AgNO3 (R3c), Ni on O's site by ML-r2SCAN with HSE06 band edges (remark: further charges may be stable) → transition level above valence band (0/-1) 2.57 eV
largely disordered CrHf on amorphous Al2O3 by ML-DFT-r2SCAN (remark: a learned potential made the glass; this method failed a lab check) → effective work function 3.53 eV